Surrogate-model predictions

Within estimated HSE06, Mg on Al's site next to interstitial O in wurtzite AlN (remark: shallow levels aren't counted) is found to have a E(-1/-3) − E_VBM of 3.69 eV.
The N vacancy adjacent to Br at a site normally held by N in wurtzite GaN was studied in ML-predicted HSE06, where its E_B (neutral) equals 1.29 eV.
A pair made of a vanadium interstitial defect and an oxygen self-interstitial in monoclinic HfO2 was studied in ML-predicted DFT-HSE06, where its binding energy (positive if they attract) (O_i(-2) + vanadium_i(+1) → O_i–vanadium_i(-1)) equals 0.94 eV.